Q: What does ML-r2SCAN meta-GGA give for La7Ir3 in P63mc, hexagonal?
A: The DOS spin polarization at EF is 2 %.

Q: What does ML-r2SCAN shifted to the HSE06 gap give for BaAl4O7 in Pmn21, orthorhombic?
A: The Abbe number Vd is 61.